Values estimated by a neural network:

the interface between Cr3Nb and a-Al2O3 was studied in ML-r²SCAN (remark: a learned potential made the glass), where its unrelaxed work of separation equals 2.61 J/m².
Within ML-r²SCAN, the interface between NiZn and a-HfO2, interfacial oxygen 7 nm⁻² (remark: a learned potential made the glass) is found to have a unrelaxed work of separation of 3.25 J/m².
Within ML-r²SCAN, crystalline Zr3Sc on amorphous Al2O3 (remark: a learned potential made the glass) is found to have a unrelaxed work of separation of 4.22 J/m².
Within ML-r²SCAN, the interface between crystalline PtV and a-Al2O3, interfacial oxygen 7 nm⁻² (remark: a learned potential made the glass) is found to have a unrelaxed work of separation of 2.15 J/m².
the interface between crystalline MoZrC2 and a-Al2O3, interfacial oxygen 4.5 nm⁻² was studied in ML-r²SCAN (remark: a learned potential made the glass), where its unrelaxed work of separation equals 2.52 J/m².
Within ML-r²SCAN, the interface between LaTa and a-Al2O3 (remark: a learned potential made the glass) is found to have a unrelaxed work of separation of 2.66 J/m².
Within ML-r²SCAN, the interface between crystalline Sr3W and a-ZrO2 (remark: a learned potential made the glass) is found to have a unrelaxed work of separation of 3.41 J/m².
the interface between Al3Mg and a-Al2O3, interfacial oxygen 2 nm⁻² was studied in ML-r²SCAN (remark: a learned potential made the glass), where its unrelaxed work of separation equals 2.10 J/m².